# Output of a DFT surrogate for known or invented materials

ML-r2SCAN predicts that a single Sb ↔ Ga site swap in ordered GaSb0.75P0.25 (P-43m) (charge: 0) has a site-exchange energy for two neighboring atoms of 2.06 eV.